Estimates, from a fitted model

# ML-estimated Young's modulus [GPa]; ML-estimated heat of formation [eV/atom]; ML-estimated thermal conductivity [W/(m K)]
Sc0.85Nb0.15B2: 454 -1.02 63
FeNiRh [Fm-3m]: 191 -0.13 53
Ag0.57Pd0.43 [Fm-3m, no. 225]: 122 -0.09 190
Sc2C3: 226 -0.47 10
Gd2Y3Cu8Mo3O22: 96 -2.22 1.7
Cu1.2Tl0.8CdGeSe4: 45.7 -0.42 0.58
Sb0.5As3.5: 73 -0.01 2.1
Ir0.1Pt0.9: 186 0.05 45